Compound; Symmetry; Theory; Result
tetragonal Mg6Nb3Ir3Ru5O28; #115; ML-r2SCAN; energy of the lowest non-ferromagnetic order relative to the ferromagnetic state -7 meV per magnetic atom
tetragonal ordered Ba0.25Sr0.75Zn; #123; ML-r2SCAN; reflectance (λ = 450 nm) 61.0 %
orthorhombic Cu3RhAl2; #74; ML-r2SCAN; modulus of elasticity 181 GPa
Ca2Ir12P7; P-6; ML-r2SCAN; VLT (10 nm film) 23.1 %